Output of a DFT surrogate for known or invented materials (not calculations)

ML-r2SCAN with HSE06 band edges gives ZrGe deposited on AlGaN2(10-10) (remark: this method failed a lab check) a Schottky barrier to the conduction band of 1.60 eV. ML-r2SCAN with HSE06's shift predicts that amorphous Lu-Mg-Y-O (cation ratio Lu:Mg:Y = 64:28:8) (remark: a learned potential made the glass; this method failed a lab check) has an estimated optical band gap E_g from the Tauc plot of 4.91 eV.